Surrogate-model predictions

compound, functional, remark, ideal work of separation [J m-2]
BaPd(010) [Cmcm]/tin dioxide (100) [P4₂/mnm] stack, ML-estimated r2SCAN+rVV10, this method failed a lab check: work of separation, 1.4
I4/mcm Ta2Si(101) on Cmcm Zr3AlN(001), ML-estimated r2SCAN+rVV10, -, 3.3
calcium(110) [Fm-3m]/magnesium germanium phosphide (101) [I-42d] stack, ML-estimated r2SCAN+rVV10, this method failed a lab check: work of separation, 2.1
vanadium nitride (110) (rock salt structure) covered by CuAu(101), ML-estimated r2SCAN+rVV10, "this method has passed no lab check, and failed one on pairs that react", 2.3
indium(101) [I4/mmm]/CaIn₂P₂(0001) [P6₃/mmc] stack, ML-estimated r2SCAN+rVV10, this method failed a lab check: work of separation, 1.4
cadmium fluoride (110) [Fm-3m]/antimony selenide (101) [Pnma] stack, ML-estimated r2SCAN+rVV10, -, 0.6
cadmium sulfide (100) [F-43m]/potassium magnesium fluoride (100) [Pm-3m] stack, ML-estimated r2SCAN+rVV10, -, 0.7
Nb₄AlC₃(0001) [P6₃/mmc]/YAg(100) [Pm-3m] stack, ML-estimated r2SCAN+rVV10, -, 3
HoMg(110) [Pm-3m]/gadolinium niobate (010) [C2/c] stack, ML-estimated r2SCAN+rVV10, this method failed a lab check: work of separation, 1.6
calcium(110) [Fm-3m]/ThRh₃(110) [Pm-3m] stack, ML-estimated r2SCAN+rVV10, -, 3.4
titanium diantimonide (101) [I4/mcm]/RbTmO₂(10-11) [R-3m] stack, ML-estimated r2SCAN+rVV10, this method failed a lab check: work of separation, 1.1
cesium bromide (110) [Pm-3m]/lead zirconate (100) [Pbam] stack, ML-estimated r2SCAN+rVV10, -, 0.6
nickel antimonide (10-10) [P6₃/mmc]/HoTl(110) [Pm-3m] stack, ML-estimated r2SCAN+rVV10, -, 2.2
hafnium nitride (100) [Fm-3m]/titanium monoboride (001) [Pnma] stack, ML-estimated r2SCAN+rVV10, -, 5
Ibam V6Si5(011) on P63/mmc TaS2(0001), ML-estimated r2SCAN+rVV10, -, 1.7
yttrium hexaboride (111) (calcium hexaboride structure) covered by zinc(0001), ML-estimated r2SCAN+rVV10, "this method has passed no lab check, and failed one on pairs that react", 1